Task: estimate the ML-r2SCAN+U result for Ba3Si2O8 [R-3m] (remark: without LO-TO splitting).
Answer: top zone-centre optical mode 1009 cm^-1

Task: estimate the ML-DFT (r2SCAN) result for ScInSe2 [R-3m].
Answer: electronic contribution to the dielectric constant from r2SCAN 10.6

Task: estimate the ML-DFT (r2SCAN) result for LaCuTeS [P21/c].
Answer: static dielectric constant 20.8

Task: estimate the ML-DFT (PBEsol) result for LaAu2Si [Cmcm].
Answer: bulk modulus B_0 108 GPa